A fitted model's guesses for materials that may not exist (not first-principles results).

BiPt3Ba6 in P21/m / ML-r²SCAN / ω_p: 1.36 eV
CoMoSrP2 in I-4m2 / ML-r²SCAN / ω_p: 2.65 eV
AuPtCa2 in Fm-3m / ML-r²SCAN / ω_p: 6.17 eV
Mg5Ag4Ga in P4/mmm / ML-r²SCAN / ω_p: 7.44 eV
Al3Cu2Ti in Cmmm / ML-r²SCAN / ω_p: 4.30 eV
Zn3In2Ga3Ni4 in P4/mmm / ML-r²SCAN / ω_p: 5.88 eV
Al2ZnRe6 in I4/mmm / ML-r²SCAN / ω_p: 3.45 eV
Pd4La2Sb3O in P-4m2 / ML-r²SCAN / ω_p: 3.41 eV
BaCa2LaPd2Au2 in Pm / ML-r²SCAN / ω_p: 3.05 eV
ScMg2In5 in I4/mmm / ML-r²SCAN / ω_p: 5.90 eV
HfVSi in I4/mmm / ML-r²SCAN / ω_p: 3.68 eV
Al2Pd6B in Imm2 / ML-r²SCAN / ω_p: 4.29 eV
PdZn2Ti5Pa in Aem2 / ML-r²SCAN / ω_p: 2.00 eV
Al8Au3 in Cmmm / ML-r²SCAN / ω_p: 5.55 eV
FeGdSb3 in Pbcm / ML-r²SCAN / ω_p: 2.89 eV
Pt9Cu3Sr in C2/m / ML-r²SCAN / ω_p: 3.35 eV
CoAg2Ge in F-43m / ML-r²SCAN / ω_p: 5.01 eV
La19Sb4As2P11 in P-4m2 / ML-r²SCAN+rVV10, from the Fermi surface / average plasma frequency: 2.35 eV
AlGaIr2 in Pmm2 / ML-r²SCAN+rVV10, from the Fermi surface / average plasma frequency: 5.26 eV
Al4PdRhSr2 in Amm2 / ML-r²SCAN / ω_p: 4.15 eV
W7Ru3Tc3Cr7Zn4Hf8 in R3 / ML-r²SCAN / ω_p: 2.19 eV
PdCuP in F-43m / ML-r²SCAN / ω_p: 7.79 eV
AgCu2Pd8 in C2/m / ML-r²SCAN / ω_p: 4.12 eV
Ni3Ta2Si Laves phase / ML-r²SCAN / ω_p: 3.13 eV
OsWB in P63/mmc / ML-r²SCAN, from the Fermi surface / average plasma frequency: 5.74 eV
Pd9AgCuIn2Ba6 in P-62m / ML-r²SCAN / ω_p: 2.73 eV
InGaLa3 in I4/mmm / ML-r²SCAN / ω_p: 2.94 eV
Mg2FeIrO6 in R3 / ML-r²SCAN / ω_p: 0.91 eV
TmNb3Fe8 in R3m / ML-r²SCAN / ω_p: 2.90 eV
TaCr3Ge2Ir3 in Fmm2 / ML-r²SCAN / ω_p: 1.74 eV
ZrZn in Pnma / ML-r²SCAN / ω_p: 2.76 eV
Rh9Mn2Mg in R-3m / ML-r²SCAN, from the Fermi surface / average plasma frequency: 3.43 eV